# ML estimates for possibly hypothetical materials

SrLaSbSe in R3m, selenium monovacancy, in the growth regime where the defect forms most readily | ML-r²SCAN+rVV10 with HSE06 band edges (remark: further charges may be stable) | E_form (EF at midgap): 0.59 eV